# Predictions of a model fitted to DFT for materials that may not exist (not calculations)

Crystal; Symmetry; Case; Functional; Remark; Result
largely disordered Tl on amorphous HfO2 with 2 O/nm² between them; -; -; ML-DFT-r2SCAN; "a learned potential made the glass; this method failed a lab check"; effective metal work function 4.65 eV
RbSc3TiPt2O11; Pnn2; N on O's site; ML-r2SCAN with HSE06 band edges; further charges may be stable; transition level ε(-/0) measured from the VBM 1.66 eV